CuPd5V2(151) surface (Cmmm) was studied in ML-r2SCAN, where its work function equals 4.64 eV.
Within ML-HSE06, AsHMg2 (Pna21) is found to have a predicted band gap of 2.54 eV.
Within ML-r2SCAN+rVV10, a film of Pm-3m Pd3Sn (110) on R-3m NaScO2 (10-14), coincidence cell 2 (remark: this method failed a lab check) is found to have a work of separation of 1.15 J/m².
Cmcm CrB(021) on P21/m HfSe3(001) was studied in ML-r2SCAN+rVV10 with HSE06 band edges (remark: this method failed a lab check), where its electron barrier equals 0.04 eV.
Hf9KNa3O30Si3Ti2 (P-1) was studied in ML-r2SCAN (remark: without LO-TO splitting), where its highest zone-center phonon equals 1019 cm⁻¹.
PbHf0.75Sn0.25O3/LaAl0.25Sc0.75O3 on CaZrO3(001) was studied in an ML model of a dielectric-dependent hybrid + SOC (remark: this method failed a lab check), where its electron barrier from the first layer into the second equals 2.47 eV.
a-Zr22.7La6.2Ge3.8Hf1.7O65.6 was studied in ML-r2SCAN+rVV10 (remark: a learned potential made the glass), where its formation energy equals -3.50 eV/atom.
AsFeNb4(001) surface (I422) was studied in ML-r2SCAN, where its surface energy equals 2.24 J/m².
Al3GdO8Pb2 (Pn-3m) was studied in ML-HSE06, where its electronic permittivity equals 3.54.
Within ML-r2SCAN+D3, amorphous silicon-antimony-tellurium-sulfur (12 at.% Si, 14 at.% Sb, 26 at.% Te and 48 at.% S) (remark: a learned potential made the glass) is found to have a predicted gap without tail states of 1.44 eV.
Be7NiO8 (P3m1) (temperature: 300) was studied in ML-r2SCAN, where its mean lattice thermal conductivity with one isotope of each element at 300 K by the Boltzmann equation in r2SCAN equals 65 W/(m K).
Within ML-HSE06 + SOC, the Mg0.375Cd0.125Zn0.5O/GaN interface, (0001) orientation, at the in-plane lattice constant of GaN (remark: this method failed a lab check) is found to have a hole barrier from the first layer into the second of -0.21 eV.
Na5Sn4BiSb6 (Pmmm) was studied in ML-r2SCAN+rVV10, where its shear modulus equals 15.7 GPa.
Within ML-HSE06, Ba3Sn4Sb2S9 (Immm) is found to have a predicted band gap of 0.44 eV.
Within ML-HSE06, Ce2S7Si2 (P-1) is found to have an electronic permittivity of 5.12.
1L-BiOBr supported on Re (10-10) was studied in ML-r2SCAN+rVV10 with HSE06 band edges (remark: this method failed a lab check), where its electron barrier equals -0.48 eV.
Within ML-r2SCAN with HSE06 band edges, Ir2Si on β-Ga2O3(100) (remark: this method failed a lab check) is found to have an electron barrier of 0.54 eV.
amorphous Ge32Sb5Se63 was studied in ML-r2SCAN (remark: a learned potential made the glass), where its static dielectric constant equals 11.1.
a-Hf16.5Ta9.5Si5.7O68.3 was studied in ML-r2SCAN (remark: a learned potential made the glass), where its static dielectric constant equals 14.6.
Br4C4N8O8 (P21) was studied in ML-r2SCAN+rVV10, where its shear modulus equals 6.1 GPa.
The (10-11) surface of YMn6Sc6 (P6/mmm) was studied in an ML model of the study of adsorption in HSE06+D4 (starting from r2SCAN's structures), where its adsorption energy of CO by HSE06+D4 equals -3.34 eV.
The (110) surface of Gd3Ga2Te2 (I-4) was studied in ML-r2SCAN+rVV10, where its work function equals 3.67 eV.
Within ML-r2SCAN+rVV10, C6H4F2(10-10) surface (R3) is found to have an ionization energy of 6.29 eV.
A chromium dopant on a barium site in ordered Ba0.5Ca0.5O (I41/amd) was studied in ML-r2SCAN with HSE06 band edges (remark: further charges may be stable), where its transition level above valence band (+1/0) equals 2.80 eV.